Q: What does ML-r2SCAN meta-GGA give for LaAu4Si12 (Im-3)?
A: The unscreened Drude plasma frequency ħω_p is 2.9 eV.

Task: estimate the ML-r2SCAN meta-GGA result for Cu2LaSrSi2 (P-3m1).
Answer: unscreened Drude plasma frequency ħω_p 3.4 eV

Q: What does ML-r2SCAN meta-GGA give for Ca7CuGe7Pt9 (P3)?
A: The unscreened Drude plasma frequency ħω_p is 2.8 eV.

Q: What does ML-r2SCAN meta-GGA give for ordered RuGe0.5Si0.5 (Pmn21)?
A: The unscreened Drude plasma frequency ħω_p is 3.3 eV.

Q: What does ML-r2SCAN meta-GGA give for Ni5Zr2Sc (Pbam)?
A: The unscreened Drude plasma frequency ħω_p is 2.9 eV.

Task: estimate the ML-r2SCAN meta-GGA result for Zn4Rh4Ca3 (Immm).
Answer: unscreened Drude plasma frequency ħω_p 3.3 eV

Task: estimate the ML-r2SCAN meta-GGA result for Ir2WY (Fm-3m).
Answer: unscreened Drude plasma frequency ħω_p 5.1 eV

Q: What does ML-r2SCAN meta-GGA give for Nb2CSe (R3m)?
A: The unscreened Drude plasma frequency ħω_p is 3.5 eV.

Q: What does ML-r2SCAN meta-GGA give for Mg2Au2Ca (I4/mmm)?
A: The unscreened Drude plasma frequency ħω_p is 6.1 eV.

Task: estimate the ML-r2SCAN meta-GGA result for Rh18Pd2Mo3Ni4 (C2/m).
Answer: unscreened Drude plasma frequency ħω_p 3.7 eV

Task: estimate the ML-r2SCAN meta-GGA result for Th3MnCr8Ag3Sn2 (R-3m).
Answer: unscreened Drude plasma frequency ħω_p 1.8 eV

Task: estimate the ML-r2SCAN meta-GGA result for Sc3SbP2 (P63/mmc).
Answer: unscreened Drude plasma frequency ħω_p 3.3 eV

Task: estimate the ML-r2SCAN meta-GGA result for Y4Si6RuRh (Pmm2).
Answer: unscreened Drude plasma frequency ħω_p 3.3 eV

Task: estimate the ML-r2SCAN meta-GGA result for BaCaNi3Ge2 (Pmma).
Answer: unscreened Drude plasma frequency ħω_p 2.6 eV

Task: estimate the ML-r2SCAN+rVV10 result for Bi2Mg2Sc (P-3m1).
Answer: unscreened Drude plasma frequency ħω_p 3.2 eV

Q: What does ML-r2SCAN meta-GGA give for BiTa3Ti4 (Im-3m)?
A: The unscreened Drude plasma frequency ħω_p is 3.6 eV.